Formula  Space group  System  Theory  Median heat-carrier lifetime [ps]
C1 Eu2 I3 N2 Na1  P321  T = 300 K  ML-r2SCAN  7.7
Ga1 Mg2 N4 Nb1  I-4  T = 300 K  ML-r2SCAN  38.9
Cs1 La1 Se3 Zn1  Cmcm  T = 300 K  ML-r²SCAN+rVV10  7.6
Mg1 Sc1 Se4 Y1  Imma  T = 300 K  ML-r2SCAN  40.1